Estimated by a model fitted to DFT

monoclinic Ga2O3, Hf on Ga's site next to P on Ga's site by surrogate HSE06 (remark: shallow levels aren't counted) -> ε(+3/+1) referenced to the valence band edge 3.24 eV
monoclinic HfO2 [P21/c], O vacancy directly beside a single Be atom replacing Hf by ML-estimated HSE06 (remark: shallow levels aren't counted) -> -1/-2 thermodynamic level (from VBM) 5.04 eV
zinc-blende GaP [F-43m], nearest-neighbor pair of substitutional sulfur on the phosphorus sublattice and a Cu_Ga substitution by estimated HSE06 (remark: shallow levels aren't counted) -> position of the 0/-1 level above the VBM 0.39 eV
α-quartz SiO2, Na-on-Si substitution next to the Cu_Si substitutional defect by ML-HSE06 (remark: shallow levels aren't counted) -> 0/-1 level, VBM-referenced 2.39 eV
w-AlN, complex of carbon replacing a nitrogen atom and a Na_i interstitial by estimated HSE06 (remark: shallow levels aren't counted) -> energy of the +1/0 transition above the valence band top 1.18 eV
monoclinic ZrO2 [P21/c], complex of one Cl atom in place of a host O atom and N at an interstitial site at nearest-neighbour separation by ML-predicted HSE06 (remark: shallow levels aren't counted) -> thermodynamic charge transition level (0/-1) from the valence band 3.33 eV
rhombohedral LaAlO3, Ga_La-N_O pair by ML-predicted HSE06 (remark: shallow levels aren't counted) -> +4/+3 level, VBM-referenced 0.54 eV
cubic GaAs, Ga_As-Ta_Ga complex by surrogate HSE06 (remark: shallow levels aren't counted) -> transition level above valence band (0/-1) 1.21 eV